formula; symmetry; case; theory; remark; result
Co₅Fe₃₅Ge₂₄N₈; No. 10; -; ML-TASK; -; predicted band gap 0.0 eV
ordered MgTe₀.₂₅S₀.₇₅; No. 215; N on the S site, growth conditions most conducive to defect formation; ML-r²SCAN with HSE06 band edges; further charges may be stable; formation energy with Fermi level in mid gap 1.4 eV